Formula, Space group, System, Method, Impurity solution energy relative to its pure element [eV]
Ti (titanium), No. 194, dilute Ga impurity, ML-r2SCAN, -1.15
Nb (niobium metal), -, dilute Ir impurity, ML-r2SCAN, -1.84
A15 tungsten, -, dilute Sn impurity, ML-r2SCAN, 1.64